Machine-learning estimates, not calculations

When TbPO4(110)/LaBO3(011) is calculated with ML-predicted r²SCAN+rVV10, the work of separation (WoS) is 0.9 J/m^2. When I4/mmm In(110) on Pnma YCuS2(100) is calculated with ML-predicted r²SCAN+rVV10 (remark: this method failed a lab check: work of separation), the work of separation (WoS) is 0.6 J/m^2. We ran ML-predicted r²SCAN+rVV10 on P42/m PdS(001) on P4/nmm PbClF(001) and found that its work of separation (WoS) is 0.5 J/m^2. We ran ML-predicted r²SCAN+rVV10 on CuAu(101) on NbN(001) (remark: this method has passed no lab check, and failed one on pairs that react) and found that its interfacial cleavage energy is 1.8 J/m^2. When VB2(10-12)/BaS3(001) is calculated with ML-predicted r²SCAN+rVV10 (remark: this method failed a lab check: work of separation), the work of separation (WoS) is 2.6 J/m^2. We ran ML-predicted r²SCAN+rVV10 on Ir(001) on LaAlO3(10−14) (remark: this method failed a lab check: a work of adhesion's change between two substrates) and found that its interfacial cleavage energy is 1.8 J/m^2. When β-W(110)/PrMg(111) is calculated with ML-predicted r²SCAN+rVV10, the work of separation (WoS) is 3.4 J/m^2. When V(100)/Na2S(111) is calculated with ML-predicted r²SCAN+rVV10 (remark: this method failed a lab check: work of separation), the work of separation (WoS) is 0.5 J/m^2.